Formula  Symmetry  Case  Theory  Surface energy [J/m^2]
V<sub>2</sub>O<sub>5</sub>(001) surface  No. 15  -  ML-DFT (r2SCAN)  0.4
Na3AgO2  Ibam  (110) surface  ML-DFT (r2SCAN)  0.7
SrAg<sub>2</sub>As<sub>2</sub>(001) surface  No. 139  -  ML-DFT (r2SCAN)  0.6
MnHf<sub>3</sub>N<sub>3</sub>(100) surface  No. 129  -  ML-DFT-LDA  2.1
SnNbSe<sub>4</sub>(2-1-12) surface  No. 149  -  ML-r2SCAN+rVV10  0.3
SnSbCo  Imma  (011) surface  ML-DFT (r2SCAN)  0.6
Ta<sub>11</sub>WB<sub>24</sub>(11-2) surface  No. 5  -  ML-DFT (r2SCAN)  2.1
NbRh  P4/mmm  (110) surface  ML-DFT (r2SCAN)  2.6
PrIn9Pd2Pt3(211) slab  Pm-3m  -  ML-DFT (PBEsol)  1.0
CuSc3Te6  R-3  (01-18) surface  ML-DFT (r2SCAN)  0.3
Hg<sub>5</sub>Se<sub>4</sub>S(010) surface  No. 36  -  ML-DFT (r2SCAN)  0.1
RhCu2Ge  P42/mnm  (110) surface  ML-r2SCAN+rVV10  1.6
Y<sub>3</sub>InTe<sub>6</sub>(111) surface  No. 141  -  ML-DFT (r2SCAN)  0.4
Ca<sub>2</sub>AgAu(10-1) surface  No. 11  -  ML-DFT (r2SCAN)  0.7
MgAuAs(21-30) surface  No. 194  -  ML-DFT (r2SCAN)  0.5
AlGaI<sub>3</sub>(211) surface  No. 14  -  ML-r2SCAN+rVV10  0.1
Ag<sub>2</sub>AuSbS<sub>4</sub>(112) surface  No. 121  -  ML-r2SCAN+rVV10  0.3
Y<sub>6</sub>Ho<sub>3</sub>GaTe<sub>4</sub>S(0001) surface  No. 166  -  ML-DFT (r2SCAN)  1.0
ScAgZn(011) surface  No. 62  -  ML-DFT (r2SCAN)  1.3
BaPbO<sub>2</sub>(001) surface  No. 15  -  ML-DFT (r2SCAN)  0.4
Zr<sub>2</sub>HfC<sub>3</sub>(10-12) surface  No. 164  -  ML-DFT (r2SCAN)  1.8
NaSrBO<sub>3</sub>(112) surface  No. 14  -  ML-DFT (r2SCAN)  0.7
La11Hg9Te7Pt5Rh4  P1  (001) surface  ML-DFT (r2SCAN)  0.6
Ca16MnTi7O32  P1  (111) surface  ML-DFT (r2SCAN)  1.1